Formula, Theory, Remark, Result
amorphous Si64Sc36 oxide, ML-HSE06 hybrid DFT, a learned potential made the glass, predicted bandgap with tail states 5.61 eV
amorphous GaGeSbSe (atomic ratio Ga:Ge:Sb:Se = 10:27:13:50), ML-HSE06 hybrid DFT, a learned potential made the glass, predicted Eg excluding tail states 1.81 eV
amorphous Al51La27Ti14Si8 oxide, ML-r2SCAN meta-GGA, a learned potential made the glass, predicted bandgap with tail states 3.55 eV
"amorphous Ge–Al–O–N (36.2 at.% Ge, 1.5 at.% Al, 37.4 at.% O and 24.9 at.% N)", ML-r2SCAN meta-GGA, a learned potential made the glass, predicted bandgap with tail states 2.54 eV
amorphous Sr₂₁.₈Si₁₆La₃.₃O₅₈.₈, ML-HSE06 hybrid DFT, a learned potential made the glass, predicted bandgap with tail states 5.15 eV
amorphous SiAsSbSeS (atomic ratio Si:As:Sb:Se:S = 31:6:19:13:31), ML-r2SCAN+D3, a learned potential made the glass, predicted Eg excluding tail states 1.68 eV
amorphous Si₂₈.₅La₄.₂Mg₂.₁O₆₅.₃, ML-HSE06 hybrid DFT, a learned potential made the glass, predicted bandgap with tail states 5.78 eV
amorphous GeSbTe (atomic ratio Ge:Sb:Te = 25:33:42), ML-r2SCAN+D3, a learned potential made the glass, predicted Eg excluding tail states 0.93 eV
amorphous As33Ga9Se49Te9, ML-r2SCAN+D3, a learned potential made the glass, predicted Eg excluding tail states 1.48 eV
amorphous AsSeS (atomic ratio As:Se:S = 38:17:45), ML-HSE06 hybrid DFT, a learned potential made the glass, predicted Eg excluding tail states 2.52 eV
amorphous SiAsS (atomic ratio Si:As:S = 16:30:54), ML-r2SCAN+D3, a learned potential made the glass, predicted Eg excluding tail states 2.28 eV
amorphous GeAsTe (atomic ratio Ge:As:Te = 17:25:58), ML-HSE06 hybrid DFT, a learned potential made the glass, predicted Eg excluding tail states 1.35 eV
amorphous Al₁₆.₉Si₁₆.₂Y₃.₇O₆₃.₂, ML-r2SCAN meta-GGA, a learned potential made the glass, predicted bandgap with tail states 4.53 eV
amorphous GaAsTe (atomic ratio Ga:As:Te = 9:9:82), ML-r2SCAN+D3, a learned potential made the glass, predicted Eg excluding tail states 0.88 eV
amorphous GeAsS (atomic ratio Ge:As:S = 30:13:57), ML-HSE06 hybrid DFT, a learned potential made the glass, predicted Eg excluding tail states 2.59 eV
amorphous Mg58Si26Ti16 oxide, ML-r2SCAN meta-GGA, a learned potential made the glass, predicted bandgap with tail states 3.39 eV
amorphous As93Ta7 oxynitride with 11% N, ML-r2SCAN meta-GGA, a learned potential made the glass, predicted bandgap with tail states 2.76 eV
"amorphous Ge–Y–Sc–O–N (17.3 at.% Ge, 17.3 at.% Y, 3.8 at.% Sc, 52.4 at.% O and 9.2 at.% N)", ML-r2SCAN meta-GGA, a learned potential made the glass, predicted bandgap with tail states 3.35 eV
amorphous Ca₁₈.₈Si₁₄.₇Sc₇.₃O₅₉.₂, ML-HSE06 hybrid DFT, a learned potential made the glass, predicted bandgap with tail states 5.41 eV
amorphous GeSe (atomic ratio Ge:Se = 33:67), ML-r2SCAN+D3, a learned potential made the glass, predicted Eg excluding tail states 1.65 eV
amorphous SiSeS (atomic ratio Si:Se:S = 13:47:40), ML-HSE06 hybrid DFT, a learned potential made the glass, predicted Eg excluding tail states 2.75 eV
amorphous AsSbS (atomic ratio As:Sb:S = 36:14:50), ML-r2SCAN+D3, a learned potential made the glass, predicted Eg excluding tail states 1.83 eV
amorphous Si54Mg46 oxide, ML-HSE06 hybrid DFT, a learned potential made the glass, predicted bandgap with tail states 5.42 eV
amorphous Al₁₈.₈Si₁₂.₄La₆.₄O₆₂.₅, ML-HSE06 hybrid DFT, a learned potential made the glass, predicted bandgap with tail states 5.55 eV